Values estimated by a neural network for real and hypothetical materials (not first-principles results).

Calculations on the AlCd5Sc6(010) surface (Cmmm) with ML-r2SCAN yield a surface energy σ of 1.23 J/m2. With ML-r2SCAN+U, we obtain for Ni3ScMg6TeO14 (Cm) an estimated band-gap energy of 0.40 eV. With ML-r2SCAN, we obtain for Al4Ti5Ta6O25 (Cmcm) an estimated band-gap energy of 0.26 eV. Calculations on AuLiGe (P63/mmc) with ML-r2SCAN yield a modulus of rigidity (G) of 20.6 GPa. With ML-r2SCAN+rVV10, we obtain for rhombohedral RbPrSe2 (10-11)/tetragonal SnO (001) (remark: this method failed a lab check) an ideal work of separation of 0.16 J/m2. Calculations on LiInSeS (R3m) with ML-r2SCAN+rVV10 yield a modulus of rigidity (G) of 24.1 GPa. Calculations on Au12Ga9InCa2Ba2 (C2/m) with ML-r2SCAN yield a bulk elastic modulus of 77 GPa. With ML-r2SCAN+rVV10, we obtain for bilayer Mg2In2S5 (remark: this method failed a lab check) a W_sep of 0.325 J/m2.